At the ML-r²SCAN+rVV10 level, a neutral vacancy on the Si sublattice in Ca₃Si₂As₄ (space group C2/c) (Si-rich) shows a formation energy of 2.41 eV.